Machine-learning estimates, not calculations

compound, symmetry, system, method, remark, result
α-Al2O3, R-3c, Lu at a site normally held by Al next to substitutional Be on the Al site, estimated HSE06, shallow levels aren't counted, charge transition level (+1/0) below the conduction band minimum 7.11 eV
quartz (SiO2), P3221, nearest-neighbor pair of O on the Si site and As in place of one Si atom, estimated HSE06, shallow levels aren't counted, -2/-3 level below the conduction band minimum 1.55 eV
wurtzite AlN, -, Sn on Al's site next to Ti on Al's site, ML-estimated HSE06, shallow levels aren't counted, ε(0/-1) measured down from the conduction band edge 1.3 eV
polar orthorhombic HfO2, -, titanium substituting for hafnium paired with a W_Hf substitution, ML-predicted HSE06, shallow levels aren't counted, +2/+1 thermodynamic level below the CBM 2.98 eV
wurtzite ZnO, P63mc, "complex of an extra, interstitial Fe atom and interstitial Na", ML-HSE06, shallow levels aren't counted, CBM-referenced depth of ε(+2/+1) 0.5 eV
rutile TiO2, -, beryllium replacing a titanium atom paired with interstitial copper, surrogate HSE06, shallow levels aren't counted, distance of the +1/0 level below the conduction band 2.76 eV